Estimates from a network trained on simulations for possibly hypothetical materials (not calculations):

| compound | symmetry | system | method | remark | result |
|---|---|---|---|---|---|
| Ca2VPt2Rh | P4/nmm, no. 129 | - | ML-r2SCAN | - | modulus of rigidity (G) 40.9 GPa |
| Na3Ag3Sb2 | P3221, no. 154 | - | ML-r²SCAN+rVV10 | - | effective mass of a hole (m*_h) 0.47 m_0 |
| film of CoAl (110) on MgSiN2 (010) | - | - | ML-r²SCAN+rVV10 with HSE06 band edges | - | n-type barrier height 2.91 eV |
| amorphous Si47Mg31Mo22 oxide | - | - | ML-r2SCAN | a learned potential made the glass | static dielectric constant ε_0 7.37 |
| HfScGa | P21/m | (001) surface | ML-r2SCAN | - | work function 3.38 eV |
| SrCuCrS3 | P21/m, no. 11 | - | ML-r2SCAN | - | effective mass of a hole (m*_h) 1.25 m_0 |
| glassy SiPLaOx (Si:P:La = 89:7:4) | - | - | ML-r²SCAN+rVV10 | a learned potential made the glass | Young's modulus E 64 GPa |
| Sn3VF15 | R-3c, no. 167 | - | ML-r²SCAN+U | - | effective mass of a hole (m*_h) 38 m_0 |